compound, symmetry, functional, remark, result
InGaAs (In content 56.25%)/CdMgS (Cd content 62.5%) interface on InP(001), -, ML-HSE06 + spin-orbit coupling, this method failed a lab check, hole barrier from the first layer into the second 1.65 eV
Ga2AlCo2(0001) surface, "P-3m1, no. 164", ML-RPBE, -, adsorption energy of H by RPBE -0.43 eV